Estimates, from a fitted model

Columns: ML-estimated bulk modulus [GPa]; ML-estimated thermal conductivity [W/(m K)]; ML-estimated volume per atom [Å³ per atom]
Te4Al2Hg [I-4]: 33.1 1.17 31.3
SbPdPr: 83 2.44 23.8
Na(FeBi3)4: 58 2.46 25.7
Cr2SnC: 148 15.6 12.86
Ge(Ta3Te4)2: 60 1.53 25.0
YSi5: 92 10.6 19.53
Ce2Ge2O7: 124 3.11 13.77
Pd0.87Rh0.13: 194 59 14.66
Ag3VF6 [C2/m]: 54 0.75 13.93
Mg0.76Zn0.24SeO4: 61 3.15 12.54
NaDyGe3O8: 87 2.20 13.21
Sr2Os2O7: 150 3.45 12.95
ordered Sn0.5Ge0.5O2: 223 36.9 10.64
TaAsCr2O8: 162 4.75 10.80
Eu2MnBeO6: 184 4.45 10.67
V2TiAl: 134 21.5 15.01
Ti3Si0.9Ge0.1C2: 183 36.5 12.01
Na2CaI2O: 27.4 1.13 25.8
Gd2Hf2Te7: 39.8 0.81 30.2
Dy2Fe3Si3O12: 137 2.68 11.46
iron dinitride: 233 47.2 8.07
Zr0.67Sc0.33F3.4: 68 3.93 14.55
Ti8Cu8Ni2SeO28: 178 2.37 10.23
Na4SrO4: 58 2.80 14.53